Q: What does ML-r²SCAN+rVV10 give for a Ni3Sn4(001) [C2/m]/Ni3B(001) [Pnma] stack?
A: The contact potential difference Φ(Ni3Sn4) − Φ(Ni3B) is -0.70 eV.

Task: estimate the ML-r²SCAN+rVV10 result for a Cu(100) [Fm-3m]/Ti2AlN(10-10) [P63/mmc] stack.
Answer: contact potential difference Φ(Cu) − Φ(Ti2AlN) 0.52 eV

Task: estimate the ML-r²SCAN+rVV10 result for Pm-3m TiRu(111) on Pa-3 PdSb2(100), fit 3.
Answer: contact potential difference Φ(TiRu) − Φ(PdSb2) -0.55 eV

Task: estimate the ML-r²SCAN+rVV10 result for an Ag(111) [Fm-3m]/Ti5Si4(001) [P41212] stack.
Answer: contact potential difference Φ(Ag) − Φ(Ti5Si4) 0.66 eV

Q: What does ML-r²SCAN+rVV10 give for a NiS(11-20) [R3m]/W(100) [Im-3m] stack?
A: The contact potential difference Φ(NiS) − Φ(W) is 1.30 eV.

Task: estimate the ML-r²SCAN+rVV10 result for a LaPd3(111) [Pm-3m]/W(111) [Im-3m] stack, fit 3.
Answer: contact potential difference Φ(LaPd3) − Φ(W) -0.62 eV

Q: What does ML-r²SCAN+rVV10 give for a Ta2C(0001) [P-3m1]/Pd(111) [Fm-3m] stack, fit 2?
A: The contact potential difference Φ(Ta2C) − Φ(Pd) is -0.25 eV.

Task: estimate the ML-r²SCAN+rVV10 result for a ZrTe3(001) [P21/m]/NiSi2(110) [Fm-3m] stack.
Answer: contact potential difference Φ(ZrTe3) − Φ(NiSi2) 0.20 eV